Machine-learning estimates for real and hypothetical materials

[ML-HSE06 + spin-orbit coupling] SiGe (87.5% Ge)/SiGe (40.625% Ge) heterostructure on a (110) Ge substrate (remark: this method failed a lab check): electron barrier from the first layer into the second = -0.20 eV
[ML-r2SCAN] ordered Rb0.4Na0.6Sr3As2H (P21, no. 4): formation energy = -1.08 eV/atom
[ML-r2SCAN] BaNH (I4mm): hole mass = 0.93 m_e
[ML-r2SCAN] (010) Mg2O4Po surface (P21/c, no. 14), from the bulk band edges: ionization energy = 5.77 eV
[an ML model of the study of adsorption in HSE06 (starting from r2SCAN's structures)] Sn2Be2Al2O7 (P312), (0001) surface: adsorption energy of S by HSE06 = 0.79 eV
[ML-RPBE] (101) CZr2 surface (P42/mnm, no. 136): adsorption energy of H by RPBE = -1.03 eV
[ML-r2SCAN] Ta5Nb16In15Pd4 (P4/mmm): bulk modulus = 135 GPa
[ML-r2SCAN] melt-quenched amorphous HfO2-SiO2-ZrO2-La2O3 (molar ratio 54.4:22.6:20.5:2.6) (remark: a learned potential made the glass): static dielectric constant = 15.9
[ML-r2SCAN] Hf (P63/mmc, no. 194), single arsenic impurity atom: heat of solution from its element = -0.75 eV
[ML-r2SCAN+rVV10] Cs2PbPuSe4 (P2/m, no. 10): hole mass = 0.98 m_e
[ML-r2SCAN] Al2Sc3Si11Sr3 (R-3m, no. 166): bulk modulus = 74 GPa
[ML-HSE06] Tm2HgGe2 (P4/mbm) (remark: 4f levels left out): estimated band gap = 0.00 eV